Estimates for ideal, clean interfaces

compound & theory & remark & W_sep [J/m²] \\
\hline
monoclinic Pt₆Si₅ (001)/cubic GaSb (110) stack & ML-r2SCAN+rVV10 & this method failed a lab check: work of separation & 1.7 \\
R-3m MoB2(01-12) on P-6m2 MoP(0001) & ML-r2SCAN+rVV10 & - & 4.7 \\
cubic LaZn (110)/orthorhombic CaTiO₃ (001) stack & ML-r2SCAN+rVV10 & this method failed a lab check: work of separation & 1.9 \\
cubic Pt (110)/cubic SrO (100) stack & ML-r2SCAN+rVV10 & this method failed a lab check: work of separation & 1.4 \\